Machine-learning estimates, not calculations

At the ML-estimated r²SCAN+rVV10 level, the P63/mmc Er(0001)/Cmcm CaAg(111) interface shows a work of separation (WoS) of 1.79 J m-2.
At the ML-estimated r²SCAN+rVV10 level, the P-3m1 Sc2C(0001)/P3121 GeO2(10-10) interface (remark: this method failed a lab check: work of separation) shows a work of separation (WoS) of 4.57 J m-2.
According to ML-estimated r²SCAN+rVV10, P21/c Ca3WO6(10-1) on Pm-3m CsPbCl3(110) has a work of separation (WoS) of 1.05 J m-2.
According to ML-estimated r²SCAN+rVV10, I4/mcm Ta5Ge3(110) on Pm-3m HoTl(100) has a work of separation (WoS) of 3.42 J m-2.
At the ML-estimated r²SCAN+rVV10 level, the Cmcm CaAg(010)/C2/m NbSb2(20-1) interface shows a work of separation (WoS) of 1.61 J m-2.
At the ML-estimated r²SCAN+rVV10 level, the Pm-3m Ti3AlN(110)/P-6m2 MoP(10-10) interface shows a work of separation (WoS) of 4.14 J m-2.
According to ML-estimated r²SCAN+rVV10, the Fm-3m Au(111)/I-42m Cu2HgGeS4(110) interface (remark: this method failed a lab check: work of separation) has a work of separation (WoS) of 1 J m-2.
At the ML-estimated r²SCAN+rVV10 level, the C2/m Ni3Sn4(20-1)/Fm-3m Co2FeAl(111) interface shows a work of separation (WoS) of 3.47 J m-2.
At the ML-estimated r²SCAN+rVV10 level, the Cmcm CaTi2O4(001)/P-3m1 Sc2C(0001) interface shows a work of separation (WoS) of 2.25 J m-2.
At the ML-estimated r²SCAN+rVV10 level, the I4/mmm XeF2(101)/Pa-3 PtAs2(110) interface shows a work of separation (WoS) of 0.69 J m-2.
At the ML-estimated r²SCAN+rVV10 level, P-6m2 MoP(0001) on I4/mmm Na2HgO2(001) (remark: this method failed a lab check: work of separation) shows a work of separation (WoS) of 2.92 J m-2.
According to ML-estimated r²SCAN+rVV10, Im-3m W(110) on P4/mmm K2PdCl4(100) (remark: this method failed a lab check: work of separation) has a work of separation (WoS) of 0.19 J m-2.
According to ML-estimated r²SCAN+rVV10, Pm-3m BaMoO3(100) on P21/m In6S7(101) (remark: this method failed a lab check: work of separation) has a work of separation (WoS) of 1.05 J m-2.
According to ML-estimated r²SCAN+rVV10, the Fm-3m YH2(111)/R-3m RbLaO2(0001) interface (remark: this method failed a lab check: work of separation) has a work of separation (WoS) of 0.22 J m-2.
According to ML-estimated r²SCAN+rVV10, Pm-3m MgPd(111) on Im-3m V(110) has a work of separation (WoS) of 3.51 J m-2.
At the ML-estimated r²SCAN+rVV10 level, the P4mm BaTiO3(100)/P-421m BaTe3(001) interface shows a work of separation (WoS) of 0.36 J m-2.